Provenance: each value below was estimated by a machine-learned model emulating the named method, and none was calculated or measured. Some random noise has been added.

The entry for a cluster of two C substituted next to a vacancy in Si-I after capturing a single Co interstitial records the surrogate HSE06 interstitial trapping energy (energy before capture minus energy after, neutral charge states throughout) as about 2.8 eV.
We report the surrogate r2SCAN segregation energy for the Mn_i defect sitting between the Ti film and the Ge (110) surface (remark: an idealized interface) as about -2.7 eV.
Modelling a B interstitial defect complexed with substitutional C on the Ge site in zinc-blende Si0.5Ge0.5 (modeled as an ordered alloy) with surrogate HSE06, one finds that the binding energy Eb (positive means attraction) for neutral defects is 2.6 eV.
The value we adopt for the surrogate r2SCAN best-site segregation energy of a single Ru interstitial at the Si (111) face beneath a layer of Rh2Si (remark: an idealized interface) is about -2.67 eV.
This section concerns Ir (111) deposited over a sheet density of 7.2e14 H atoms per cm² on B-terminated TiB2 (0001) (remark: not checked against measurements), whose relaxed interfacial work of separation in surrogate r2SCAN is about 1.8 J/m2.
Method: surrogate r2SCAN; property: film-substrate work of separation (including relaxation, with the impurity remaining on the surface where it is more stable); structure: an overlayer of Ir (111) on RuO2 (101) with N at a coverage of 1/4 ML at the buried interface (remark: not checked against measurements); value: 1.22 J/m2.
We report the surrogate HSE06 interstitial binding energy (relative to the existing neutral cluster and a distant neutral interstitial, positive if bound) for Pt at an interstitial site trapped by a vacancy decorated with four Zn on adjacent substitutional sites in silicon-I as 2.31 eV.
For a carbon–niobium defect pair (C_O–Nb_i) in rutile tin dioxide (P42/mnm), surrogate HSE06 gives the binding energy Eb (energy released on pairing) for neutral pair from neutral constituents as 3.9 eV.
Using surrogate HSE06, we find that the binding energy (positive if they attract) (between neutral defects) for the Sr-Au pair (Sr_Ga–Auᵢ) in zinc-blende GaSb is 1.9 eV.
When a single Na interstitial at the interface that Si (001) forms with ScRh3 (remark: an idealized interface) is treated with surrogate r2SCAN, the dopant segregation energy is -1.0 eV.
In the surrogate HSE06 description of interstitial Mn next to interstitial Ta in zinc-blende GaP (F-43m), the E_bind (neutral pair from neutral constituents, energy released on pairing) is about 2.0 eV.
Note that the surrogate r2SCAN segregation energy (dopant energy at the best interface site minus that inside the semiconductor) for an interface between ZrC (rock salt) and Ge (110) containing W at an interstitial site (remark: an idealized interface) is -3.2 eV.
Q: What is the surrogate HSE06 vacancy-dopant cluster binding energy (amount by which the neutral cluster lies below all its isolated neutral parts) for the dopant-decorated vacancy TeNV in Ge? A: 4.41 eV.
The surrogate HSE06 functional places the complex binding energy (positive = bound) for neutral pair from neutral constituents for a defect pair of Ti at an interstitial site and Co on the Sc site in C-type Sc2O3 at 3.7 eV.
For Ag on Sn's site next to Te on O's site in rutile SnO2 (P42/mnm), the Eb for neutral pair from neutral constituents (positive if bound) expected from surrogate HSE06 is 3.81 eV.
According to surrogate r2SCAN, the dopant segregation energy for an interstitial Pt atom at the boundary between Ge (111) and a film of PtSi (MnP type) (remark: an idealized interface) equals -2.02 eV.
With exchange and correlation described by surrogate r2SCAN+rVV10, the relaxed adhesion energy (work per area to split the interface, minimized over which surface keeps the impurity) for the Pt (111)/Li2O (111) stack with Cl at a coverage of 1/4 ML between the layers (remark: this method failed a lab check: a work of adhesion's change between two substrates) is about 0.6 J/m2.
